Output of a DFT surrogate for materials that may not exist (not calculations).

K3TcO3 (potassium technetium oxide) [Cmcm]
functional: ML-r2SCAN
hole mass: 27.8 m_e